The following values are all machine-learning estimates of the named functional's results, rather than calculations or measurements. Some random noise has been added.

With the ML-estimated HSE06 functional, the binding energy (positive if they attract) (between neutral defects) for Sc on Si's site next to interstitial Pt in zinc-blende SiGe (F-43m, an ordered alloy) works out to 2.3 eV.
We report the ML-estimated HSE06 binding energy (positive if they attract) (between neutral defects) for the complex formed by interstitial B and a substitutional Ba dopant in Si-I as 3.5 eV.
For Taᵢ–Cd_Ge in zinc-blende Si₀.₅Ge₀.₅ (F4̄3m, an ordered alloy), the ML-estimated HSE06 pair binding energy (neutral defects, positive = bound) is about 1.7 eV.
The predicted E_bind for neutral pair from neutral constituents (positive = bound) for Pd on Si's site next to Te on Si's site in diamond cubic Si (Fd-3m), using ML-estimated HSE06, is about 1.9 eV.
Q: What is the ML-estimated HSE06 total vacancy-dopant binding energy for the dopant-decorated vacancy B4V in α-Ge (remark: all defects neutral)? A: 0.3 eV.
ML-estimated HSE06 | interstitial S added to a monovacancy with one Si substituted in its first shell in diamond-cubic germanium (Fd3̄m) | capture energy (drop in energy on adding one neutral interstitial to the neutral cluster) | 3.6 eV
Checked the ML-estimated HSE06 interstitial binding energy (relative to the existing neutral cluster and a distant neutral interstitial, positive if bound) for one Ni atom in an interstitial position trapped by a vacancy decorated with four S on adjacent substitutional sites in Si-I and got about 0.5 eV.
ML-estimated HSE06 puts the complex binding energy for neutral defects (energy released on pairing) for Mg on Si's site next to interstitial Pd in diamond cubic Si (Fd-3m) at 2.0 eV.
For C on Si's site next to interstitial Ti in diamond cubic Si (Fd-3m), the binding energy (positive if they attract) (between neutral defects) at the ML-estimated HSE06 level of theory is about 0.37 eV.
For the E$_{bind}$ (neutral defects, energy released on pairing) for Cu in an interstitial position adjacent to Pt in an interstitial position in diamond-cubic Ge, the ML-estimated HSE06 value is 0.9 eV.
Checked the ML-estimated HSE06 binding energy of the complex for neutral defects (positive means attraction) for substitutional gallium neighboring substitutional tin in diamond cubic silicon and got about 0.23 eV.
The value we adopt for the ML-estimated HSE06 full dissociation energy (cost of separating the cluster into a vacancy and individual dopants, all neutral) of a vacant site bordered by one Te and three Be in substitutional positions in diamond cubic Si (Fd-3m) is 7.50 eV.
ML-estimated HSE06 predicts the complex binding energy (neutral pair from neutral constituents, energy released on pairing) for interstitial Pt next to interstitial Zr in diamond cubic Si (Fd-3m) to be about 1.2 eV.
